Estimates for ideal, clean interfaces

compound & theory & remark & work of separation [J m⁻²] \\
\hline
OsSb2(010) (Pnnm) covered by AlSb(110) (F-43m) & ML-estimated r2SCAN+rVV10 & - & 1.42 \\
Ag(001) on BaO(110) (rock salt structure) & ML-estimated r2SCAN+rVV10 & this method failed a lab check: a work of adhesion's change between two substrates & 0.92 \\
Pnma NiGe(001) on I41md TaAs(001) & ML-estimated r2SCAN+rVV10 & - & 3.71 \\
SrTiO3(100) (Pm-3m) covered by La2O2Se(01-11) (P-3m1) & ML-estimated r2SCAN+rVV10 & - & 1.32 \\
Pm-3m LaPd3(100) on Pnma Ni3B(010) & ML-estimated r2SCAN+rVV10 & - & 3.44 \\
GeS(100) (Pnma) covered by PdGe(101) (Pnma) & ML-estimated r2SCAN+rVV10 & this method failed a lab check: work of separation & 1 \\
Nb4O5(100) (P42/nmc) covered by Y2BiO2(101) (I4/mmm) & ML-estimated r2SCAN+rVV10 & - & 2.47 \\
CeO2(111) (Fm-3m) covered by Sb2Te(0001) (P-3m1) & ML-estimated r2SCAN+rVV10 & this method failed a lab check: work of separation & 0.39 \\